Estimated by a model fitted to DFT

## CdTe, interstitial Ta, q = +2, zinc-blende
ML-predicted r2SCAN results
hopping barrier for long-range diffusion: 0.98 eV